junction between KNbO<sub>3</sub> and Sr<sub>0.5</sub>Pb<sub>0.5</sub>Zr<sub>0.5</sub>Ge<sub>0.5</sub>O<sub>3</sub>, coherently strained to (001)-oriented Ba<sub>0.5</sub>Pb<sub>0.5</sub>SnO<sub>3</sub> by an ML model of a dielectric-dependent hybrid with spin–orbit coupling (remark: this method failed a lab check) → CBO (Sr<sub>0.5</sub>Pb<sub>0.5</sub>Zr<sub>0.5</sub>Ge<sub>0.5</sub>O<sub>3</sub> relative to KNbO<sub>3</sub>) 2.19 eV
amorphous niobium zirconium tantalum aluminum oxide (Zr/(Nb+Zr+Ta+Al) = 0.42, Ta/(Nb+Zr+Ta+Al) = 0.05, Al/(Nb+Zr+Ta+Al) = 0.05) by ML-r2SCAN+rVV10 (remark: a learned potential made the glass) → formation energy per atom -3.19 eV per atom